{"formula": "Au(111) on La-ended La2SiO5(010) (X1 oxyorthosilicate structure)", "xc": "ML-r2SCAN+rVV10 with HSE06 band edges", "electron barrier [eV]": 3.36}
{"formula": "melt-quenched amorphous Ta2O5-Al2O3-SrO (21.4 mol% SrO and 15.2 mol% Al2O3, balance Ta2O5)", "xc": "ML-r2SCAN+rVV10", "remark": "a learned potential made the glass", "density [g/cm³]": 6.78}
{"formula": "melt-quenched amorphous Ti0.56Ge0.27Si0.17O2", "xc": "ML-r2SCAN with HSE06's shift", "remark": "a learned potential made the glass; this method failed a lab check", "predicted Tauc gap [eV]": 4.38}
{"formula": "Ni2La2CaBaO8", "sg": "P2/m, monoclinic", "xc": "ML-r2SCAN+U", "remark": "without LO-TO splitting", "highest zone-center phonon frequency [cm-1]": 628}
{"formula": "amorphous Ge65S21Te14", "xc": "ML-r2SCAN+rVV10", "remark": "a learned potential made the glass", "density [g/cm³]": 4.73}
{"formula": "V3Pd/Ga2AsSb (110)", "xc": "ML-r2SCAN with HSE06 band edges", "remark": "this method failed a lab check", "electron barrier [eV]": 0.10}
{"formula": "melt-quenched amorphous Hf0.64Si0.19Zr0.17O2", "xc": "ML-r2SCAN with HSE06's shift", "remark": "a learned potential made the glass; this method failed a lab check", "predicted Tauc gap [eV]": 5.48}
{"formula": "Cu2Nb2B", "sg": "C2/m, monoclinic", "xc": "ML-DFT (r2SCAN)", "plasma frequency [eV]": 3.67}
{"formula": "V", "sg": "Pm-3n, cubic", "case": "ruthenium dissolved at low concentration", "xc": "ML-DFT (r2SCAN)", "heat of solution from its element [eV]": -1.08}
{"formula": "melt-quenched amorphous Sn0.87Ge0.13O2", "xc": "ML-r2SCAN+rVV10", "remark": "a learned potential made the glass", "formation energy [eV/atom]": -1.71}
{"formula": "Im-3m W (110)/R-3m B6P (10-11) interface", "xc": "ML-r2SCAN+rVV10 with HSE06 band edges", "remark": "this method failed a lab check", "electron barrier [eV]": 1.26}
{"formula": "LiMg3Cu2", "sg": "Fd-3m", "xc": "ML-DFT (r2SCAN)", "shear modulus [GPa]": 34.3}